| formula | symmetry | system | theory | remark | result |
|---|---|---|---|---|---|
| Cs4FeIrO6 | C2 | - | ML-r²SCAN+U | - | bulk modulus K 43.6 GPa |
| BaCl$_2$·6H$_2$O | P321 | - | ML-r²SCAN and r²SCAN+rVV10 | - | static dielectric constant 6.46 |
| Au | Fm-3m | dilute Rh solute | ML-r²SCAN | - | enthalpy of dissolution of the solute from its elemental form 0.53 eV |
| Ni$_2$Zn$_4$O$_9$ (nickel zinc oxide) | P$\bar{3}$c1 | (10$\bar{1}$4)-oriented surface | ML-r²SCAN | - | surface formation energy 1.11 J m⁻² |
| Hf$_5$Ru$_4$Ir intermetallic | P4/mmm | - | ML-r²SCAN | - | formation energy from the elements -0.88 eV atom⁻¹ |
| glassy Ge$_{37}$P$_{17}$Te$_{23}$Se$_{23}$ | - | - | ML-r²SCAN+rVV10 | a learned potential made the glass | elastic modulus (E) 28.2 GPa |
| Sr$_2$ZnBiN (strontium zinc bismuth nitride) | P2$_1$/m | (10$\bar{1}$)-oriented surface | ML-r²SCAN+rVV10 | - | surface formation energy 0.73 J m⁻² |
| Pb$_4$Cu$_2$WMoO$_{12}$ | P2$_1$/c | - | ML-r²SCAN | without LO-TO splitting | highest-frequency Γ mode without LO–TO splitting 860 cm-1 |
| amorphous As61Mg31La8 oxynitride with 8% N | - | - | an ML model of a learned potential | - | mass density ρ$_m$ 3.97 g/cm3 |
| glassy Si$_{12}$As$_3$Te$_{66}$Se$_{19}$ | - | - | ML-r²SCAN+D3 | a learned potential made the glass | formation energy E$_f$ 0.00 eV atom⁻¹ |
| crystalline Mo$_3$ScN$_4$ electrode on a-ZrO$_2$, with 7 O/nm² at the interface | - | - | ML-r²SCAN | a learned potential made the glass; this method failed a lab check | eWF 4.97 eV |
| PdSnSe$_3$ (palladium tin selenide) | C2/m | - | ML-HSE06 | - | high-frequency dielectric constant 8.3 |
| Nb$_3$Sb contact on ZnSe(001) | - | - | ML-r²SCAN | - | specific interfacial energy 0.77 J m⁻² |
| monolayer PdSe$_2$/Al(100) | - | - | ML-r²SCAN+rVV10 with HSE06 band edges | this method failed a lab check | electron barrier height 1.07 eV |
| InGaAg$_2$S$_4$ (indium gallium silver sulfide) | P2$_1$/c | - | ML-r²SCAN+U | - | shear modulus μ 15.3 GPa |
| glassy 81SiO$_2$·12.5B$_2$O$_3$·6.5Al$_2$O$_3$ | - | - | ML-r²SCAN+rVV10 | a learned potential made the glass | elastic modulus (E) 58 GPa |